# Properties predicted by machine learning for real and hypothetical materials

compound	space group	method	remark	highest phonon wavenumber at q = 0 (without LO–TO splitting) [cm^-1]
BaNaScAlI₃Cl₆	P1, No. 1	ML-r2SCAN+rVV10	without LO-TO splitting	440
SrWF₆	R3̄, No. 148	ML-r2SCAN+U	without LO-TO splitting	619
PuFe₄Co₃Ni₄Mo₂O₂₄	P1̄, No. 2	ML-r2SCAN+U	without LO-TO splitting	825
ScOs₂Ga	Fm3̄m, No. 225	ML-DFT (r2SCAN)	without LO-TO splitting	265
Mg₂₁Ni₃Ge₈O₈	Imma, No. 74	ML-r2SCAN+rVV10	without LO-TO splitting	558
Na₄SnTe₄	P4̄2₁c, No. 114	ML-DFT (r2SCAN)	without LO-TO splitting	204
Mg2Sn2Sb3P	C2221	ML-r2SCAN+rVV10	without LO-TO splitting	343
Cd₂BiTaO₆	P6₃/m, No. 176	ML-DFT (r2SCAN)	without LO-TO splitting	788
K₄Pt₅O₁₂	P2₁, No. 4	ML-DFT (r2SCAN)	without LO-TO splitting	659
H₁₉C₁₄S₂N₃O₁₀	P2₁/m, No. 11	ML-DFT (r2SCAN)	without LO-TO splitting	3585
LiCaNpF8	P2221	ML-r2SCAN+U	without LO-TO splitting	590
Na2RuNbO6	I212121	ML-DFT (r2SCAN)	without LO-TO splitting	841
TiGeAsPO8	P-1	ML-DFT (r2SCAN)	without LO-TO splitting	1117
Mg4SiGe	R-3m	ML-DFT (r2SCAN)	without LO-TO splitting	302
lithium chromate	Pmn2₁, No. 31	ML-r2SCANh	without LO-TO splitting	992
Ca₃Cu₃Bi₄	I4̄3d, No. 220	ML-r2SCAN+rVV10	without LO-TO splitting	187
Sr₂FeAlO₆	Fm3̄m, No. 225	ML-DFT (r2SCAN)	without LO-TO splitting	736
Zn2SeS	Pna21	ML-r2SCANh	without LO-TO splitting	317
Rb₃Zn₃GeAs₃SeO₁₆	Pmna, No. 53	ML-r2SCANh	without LO-TO splitting	988
Hf3VAl4	Pm-3m	ML-DFT (r2SCAN)	without LO-TO splitting	314
Sr₂As	I4/mmm, No. 139	ML-r2SCAN+rVV10	without LO-TO splitting	162
Mg₂InTaN₄	I4̄2m, No. 121	ML-DFT (r2SCAN)	without LO-TO splitting	782
Co₂CdGaTe₄	I4̄2m, No. 121	ML-HSEsol	without LO-TO splitting	226
MgScMnPd₆	P3̄1m, No. 162	ML-r2SCAN+U	without LO-TO splitting	261